Estimates for ideal, clean interfaces

We ran surrogate r2SCAN+rVV10 on Sc₃InN(100) on YGe₃(010) and found that its work of separation is 2.77 J/m².

We ran surrogate r2SCAN+rVV10 on molybdenum diphosphide (010) on AlGaN₂(010) [wurtzite (10-10)] (remark: this method failed a lab check: work of separation) and found that its work of separation is 2.17 J/m².

When Ba₂Nb₅O₉(001) on bismuth diselenide (100) is calculated with surrogate r2SCAN+rVV10 (remark: this method failed a lab check: work of separation), the work of separation is 1.32 J/m².

When Ni₃Ge(100) on yttrium phosphide (100) is calculated with surrogate r2SCAN+rVV10, the work of separation is 3.11 J/m².

When ruthenium(0001) on C40-type tantalum disilicide (112̄1) is calculated with surrogate r2SCAN+rVV10 (remark: this method has passed no lab check, and failed one on pairs that react), the work of separation is 5.17 J/m².

We ran surrogate r2SCAN+rVV10 on iron platinum (100) on aluminum phosphide (100) (remark: this method failed a lab check: work of separation) and found that its work of separation is 2.49 J/m².

We ran surrogate r2SCAN+rVV10 on calcium chloride (100) on lanthanum fluoride selenide (101̄0) and found that its work of separation is 0.44 J/m².

We ran surrogate r2SCAN+rVV10 on LaRh(010) on ruthenium aluminide (100) and found that its work of separation is 3.16 J/m².